Machine-learned estimates follow: all values approximate what the named method would give, and none is a calculation or measurement. Some random noise has been added.

We consider the Ta interstitial and Li on the Ge sublattice on neighbouring sites in Ge, for which the ML-estimated HSE06 pair binding energy (energy of the isolated neutral defects minus that of the neutral pair) is 2.5 eV.
ML-estimated HSE06 puts the binding energy (cost of moving the two defects far apart, all species neutral) for the nearest-neighbour configuration of Ru occupying one Si site and a single Nb interstitial in SiGe, ordered as zinc blende (the real alloy is random) at 1.5 eV.
The value we adopt for the ML-estimated HSE06 association energy (energy released on pairing, with all species neutral) of substitutional Zr on the Si site and a single Cd atom replacing Si side by side in silicon is 0.8 eV.
Method: ML-estimated HSE06; property: cluster binding energy (isolated neutral vacancy and dopants minus the neutral cluster); structure: the vacancy-centred NZnV cluster in Ge (Fd-3m); value: 2.40 eV.
For a system consisting of the InAl3V cluster in Ge (Fd-3m), the ML-estimated HSE06 total association energy (energy released when the vacancy and all dopants come together, all species neutral) is about 2.38 eV.
The ML-estimated HSE06 prediction for the pair binding energy (energy of the isolated neutral defects minus that of the neutral pair) of a defect pair in SiGe (F-43m) with vanadium on the Ge sublattice next to substitutional Sn on the Si site is about 0.7 eV.
For a system consisting of an extra F atom between lattice sites in the first coordination shell of a single Cu atom replacing Ge in SiGe, ordered as zinc blende (the real alloy is random), the ML-estimated HSE06 neutral binding energy (referenced to the two isolated neutral defects, positive if pairing is favoured) is 1.16 eV.
For a system consisting of Nb on a host lattice site in the first coordination shell of Co at an interstitial site in silicon, the ML-estimated HSE06 pair binding energy (energy of the isolated neutral defects minus that of the neutral pair) is 1.3 eV.
Checked the ML-estimated HSE06 interstitial trapping energy (energy before capture minus energy after, neutral charge states throughout) for the vacancy-dopant cluster Ga4V in germanium with the Fe_i defect attached and got about 2.38 eV.
Density functional theory with ML-estimated HSE06 puts the defect binding energy (pair and separate parts all uncharged, positive means bound) for the first-neighbour pair formed by interstitial Li and Pt at a site normally held by Ge in SiGe, ordered as zinc blende (the real alloy is random) at about 1.5 eV.
With the ML-estimated HSE06 functional, the pair binding energy (energy of the isolated neutral defects minus that of the neutral pair) for substitutional Cu on the Ge site immediately neighbouring the B_i defect in Ge (Fd-3m) works out to about 2.6 eV.
Turning to Ag at a site normally held by Ge paired with the Ag-on-Ge substitution at nearest-neighbour distance in germanium, the ML-estimated HSE06 binding energy (drop in energy from two distant neutral defects to one neutral pair) amounts to 0.6 eV.
